Learned estimates of DFT results for materials that may not exist (not simulated directly)

NiCr4GeS8 [F-43m] by ML-DFT-r2SCAN -> CIELAB lightness L* 63.9